Machine-learning estimates for possibly hypothetical materials (not simulated directly)

When Sn2Fe3Ca2 in Pmma, no. 51 is calculated with ML-DFT-r2SCAN, the unscreened plasma frequency is 2.27 eV.

We ran ML-DFT-r2SCAN on Sn5Si in P1, no. 1 and found that its unscreened plasma frequency is 2.70 eV.